ML estimates for possibly hypothetical materials (not calculations).

Compound & Symmetry & Method & Effective hole mass for density of states calculations [m_e] \\
\hline
Ag$_3$Cs$_2$SbTe$_2$S$_2$ & #67 & ML-r2SCAN+rVV10 & 1.36 \\
YZr$_2$O$_9$I & #57 & ML-r2SCAN & 5.2 \\
Si$_{26}$H$_{10}$F$_2$N$_4$S$_2$ & #2 & ML-r2SCAN+rVV10 & 2.09 \\
Ni$_2$TeO$_5$ & #15 & ML-r2SCAN & 6.8 \\
RbBi5Se8 & C2/m & ML-r2SCAN & 1.63 \\
Sr3CoScO6 & R-3c & ML-r2SCAN+U & 6.6 \\
MnRbCsCl$_4$ & #11 & ML-r2SCAN+U+rVV10 & 7.5 \\
N$_{15}$H$_{18}$O$_5$ & #4 & ML-r2SCAN+rVV10 & 11.1 \\
C$_4$H$_{12}$Cu$_3$Mo$_2$N$_2$S$_{10}$ & #2 & ML-r2SCAN+U+rVV10 & 6.5 \\
AcScTe3 & P42/m & ML-r2SCAN+rVV10 & 0.57 \\
CuK$_5$Sb$_2$ & #194 & ML-r2SCAN+rVV10 & 8.6 \\
CoLa$_2$Sr$_2$Te$_2$O$_{12}$ & #166 & ML-r2SCAN+U & 4.4 \\
CaCoAsO$_4$F & #15 & ML-r2SCAN+U & 12.2 \\
Hf$_8$Zn$_7$AgF$_{48}$ & #2 & ML-r2SCAN & 7.7 \\
Pb(SbF4)Br & C2/m & ML-r2SCAN+rVV10 & 3.11 \\
Al$_9$AgP$_4$Se$_8$ & #5 & ML-r2SCAN & 2.79 \\
Ta$_2$SbAsRh$_2$ & #163 & ML-r2SCAN & 2.82 \\
K4RuO4 & P-1 & ML-r2SCAN & 19.2 \\
CrNa$_9$Si$_4$S$_{12}$ & #2 & ML-r2SCAN & 10.2 \\
AgNa$_5$Cl$_6$ & #12 & ML-r2SCAN & 11.5 \\
C$_{12}$H$_{18}$Cu$_4$I$_4$P$_4$ & #2 & ML-r2SCAN+rVV10 & 6.4 \\
Bi$_4$AcCa$_2$Li$_2$Cs$_3$ & #19 & ML-r2SCAN+rVV10 & 1.97 \\
KGeNbO$_5$ & #2 & ML-r2SCAN & 8.9 \\
Ga$_3$Ag$_4$Si$_3$O$_{12}$Br & #2 & ML-r2SCAN & 12.4 \\